silver calcium tin telluride (Ag2CaSnTe4) in I-4, no. 82, antimony replacing tin by ML-r²SCAN+rVV10 with HSE06 band edges (remark: further charges may be stable) => transition level below conduction band (+1/0) 0.71 eV
yttrium silver telluride (YAgTe2) in P-42_1m, no. 113, zirconium replacing yttrium by ML-hybrid DFT (HSE06) (remark: further charges may be stable) => transition level below conduction band (+1/0) 0.73 eV
strontium oxide (SrO3) in P-42_1m, no. 113, nitrogen replacing oxygen by ML-DD-RSH-CAM (remark: further charges may be stable) => transition level below conduction band (+1/0) 3.92 eV
lithium orthothioborate in Pnma, no. 62, magnesium replacing lithium by ML-hybrid DFT (HSE06) (remark: further charges may be stable) => transition level below conduction band (+1/0) 0.71 eV
Zn2GeSiP4 in I-4, Lu on Zn's site by ML-r²SCAN with HSE06 band edges (remark: further charges may be stable) => transition level below conduction band (+1/0) 0.11 eV
potassium uranium tin sulfide (K3USn2S6) in C2/m, no. 12, interstitial sulfur by ML-hybrid DFT (HSE06) (remark: further charges may be stable) => transition level below conduction band (+1/0) 1.51 eV
TmMoO4F in C2/m, interstitial H by ML-hybrid DFT (HSE06) (remark: further charges may be stable; 4f levels left out) => transition level below conduction band (+1/0) 1.40 eV
AlNbO4 in C2/m, N on O's site by ML-hybrid DFT (HSE06) (remark: further charges may be stable) => transition level below conduction band (+1/0) 3.93 eV
In5As3S3 in Pmm2, S on As's site by ML-hybrid DFT (HSE06) (remark: further charges may be stable) => transition level below conduction band (+1/0) 0.03 eV
VCd3Cu3SnS8 in P1, interstitial V by ML-r²SCAN with HSE06 band edges (remark: further charges may be stable) => transition level below conduction band (+1/0) 0.37 eV
bismuth pentafluoride in I4/m, no. 87, scandium replacing bismuth by ML-hybrid DFT (HSE06) (remark: further charges may be stable) => transition level below conduction band (+1/0) 2.45 eV
Ag2Bi2Se3S in C2, no. 5, hydrogen at an interstitial site by ML-r²SCAN+rVV10 with HSE06 band edges (remark: further charges may be stable) => transition level below conduction band (+1/0) 0.00 eV
half-Heusler YNiSb, hydrogen at an interstitial site by ML-DD-RSH-CAM (remark: further charges may be stable) => transition level below conduction band (+1/0) 0.06 eV
chalcopyrite silver aluminum telluride, tellurium antisite on the aluminum site by ML-r²SCAN+rVV10 with HSE06 band edges (remark: further charges may be stable) => transition level below conduction band (+1/0) 1.57 eV
potassium silver arsenide (K2AgAs) in Cmcm, no. 63, yttrium replacing potassium by ML-r²SCAN+rVV10 with HSE06 band edges (remark: further charges may be stable) => transition level below conduction band (+1/0) 0.26 eV
pyrochlore-type indium disilicate, niobium replacing silicon by ML-DD-RSH-CAM (remark: further charges may be stable) => transition level below conduction band (+1/0) 0.73 eV